Estimated by a model fitted to DFT

Within ML-estimated r2SCAN+rVV10, Re(0001) on top of PdGe(101) is found to have an interface separation energy of 3.6 J m-2.

Within ML-estimated r2SCAN+rVV10, LaCu$_{2}$(0001) on top of Co$_{2}$Si(001) is found to have an interface separation energy of 3.3 J m-2.

Within ML-estimated r2SCAN+rVV10, TaAs(001) on top of TiGe$_{2}$(010) is found to have an interface separation energy of 3.4 J m-2.

Within ML-estimated r2SCAN+rVV10, C-ended antiperovskite-structured Ti$_{3}$AlC(001) with an Ag(001) overlayer (remark: this method has passed no lab check, and failed one on pairs that react) is found to have a work of interfacial separation per unit area of 2 J m-2.

MnP-structured IrSi(011) with a CuPd(110) overlayer was studied in ML-estimated r2SCAN+rVV10 (remark: this method has passed no lab check, and failed one on pairs that react), where its work of interfacial separation per unit area equals 3.3 J m-2.

P63/mmc MnSb(10-11) on Fm-3m NaF(100) was studied in ML-estimated r2SCAN+rVV10 (remark: this method failed a lab check: work of separation), where its interface separation energy equals 0.4 J m-2.

Within ML-estimated r2SCAN+rVV10, tetragonal ZrO$_{2}$(101) on top of Bi$_{2}$Se$_{3}$(0001) is found to have an interface separation energy of 0.3 J m-2.

Within ML-estimated r2SCAN+rVV10, Ag(110) on top of Pt$_{3}$Ge(211) is found to have an interface separation energy of 2.3 J m-2.

Within ML-estimated r2SCAN+rVV10, Im-3m Mo(110) on P4/nmm Bi2OS2(001) (remark: this method failed a lab check: work of separation) is found to have an interface separation energy of 2.6 J m-2.

Within ML-estimated r2SCAN+rVV10, Pt$_{2}$Ge(10-11) on top of AgCd$_{2}$GaS$_{4}$(100) (remark: this method failed a lab check: work of separation) is found to have an interface separation energy of 1.5 J m-2.

Cu$_{2}$CdSiTe$_{4}$(001) on top of CuRhO$_{2}$(01-12) was studied in ML-estimated r2SCAN+rVV10, where its interface separation energy equals 0.9 J m-2.

Pbam Ru5Si3(010) on Pnma Ir2Si(100) was studied in ML-estimated r2SCAN+rVV10, where its interface separation energy equals 4.5 J m-2.

FeGa$_{3}$(111) on top of MoSe$_{2}$(0001) was studied in ML-estimated r2SCAN+rVV10, where its interface separation energy equals 0.7 J m-2.

NbIr$_{3}$(110) on top of MnAl(201) was studied in ML-estimated r2SCAN+rVV10, where its interface separation energy equals 5.1 J m-2.

Within ML-estimated r2SCAN+rVV10, Pm-3m CsPbF3(110) on Cmcm AgCuS(010) is found to have an interface separation energy of 0.5 J m-2.

Pt$_{3}$Ge(211) on top of PbO(100) was studied in ML-estimated r2SCAN+rVV10 (remark: this method failed a lab check: work of separation), where its interface separation energy equals 0.8 J m-2.

Ag(110) on top of CaCN$_{2}$(11-20) was studied in ML-estimated r2SCAN+rVV10 (remark: this method failed a lab check: work of separation), where its interface separation energy equals 0.7 J m-2.

P63/mcm Sc5Ge3(10-10) on P42/mnm MgH2(100) was studied in ML-estimated r2SCAN+rVV10 (remark: this method failed a lab check: work of separation), where its interface separation energy equals 1.6 J m-2.

Within ML-estimated r2SCAN+rVV10, ZrO$_{2}$(101) (tetragonal zirconia type) with a Hf(0001) overlayer (remark: this method failed a lab check: a work of adhesion's change between two substrates) is found to have a work of interfacial separation per unit area of 2.3 J m-2.

Nb$_{5}$N$_{6}$(10-12) on top of Ta$_{6}$S(001) was studied in ML-estimated r2SCAN+rVV10, where its interface separation energy equals 4.8 J m-2.

tetragonal BaTiO$_{3}$(100) on top of TiNiSn(110) was studied in ML-estimated r2SCAN+rVV10, where its interface separation energy equals 1.9 J m-2.

Within ML-estimated r2SCAN+rVV10, NbIr(101) on top of CsCl(110) (remark: this method failed a lab check: work of separation) is found to have an interface separation energy of 0.7 J m-2.

Within ML-estimated r2SCAN+rVV10, InN(11-20) on top of SrCN$_{2}$(01-12) is found to have an interface separation energy of 0.8 J m-2.

R-3m Y2C(10-14) on F-43m AlSb(110) was studied in ML-estimated r2SCAN+rVV10 (remark: this method failed a lab check: work of separation), where its interface separation energy equals 1.7 J m-2.